Machine-learning estimates, not calculations

According to surrogate HSE06 hybrid DFT, a complex of a substitutional Be impurity at the Si site and a substitutional B impurity at the Si site (Be_Si–B_Si) in zinc-blende SiC has a complex binding energy for (B_Si–Be_Si)′′′ formed from B_Si′ + Be_Si′′ (positive = bound) of -1.04 eV. According to ML-HSE06 hybrid DFT, a complex of a native O interstitial and a substitutional Be impurity at the Al site (O_i–Be_Al) in α-Al2O3 (remark: shallow levels aren't counted) has a (0/+) charge transition level above the VBM of 1.16 eV.